Rough figures, taken from calculations and perturbed at random

- monoclinic HfO2, C on O's site next to Lu on Hf's site: approximate HSE06 (remark: the host may rearrange around C_O–Lu_Hf(+5); C_O–Lu_Hf(+5) may not be converged) +5/+3 level, VBM-referenced 2.54 eV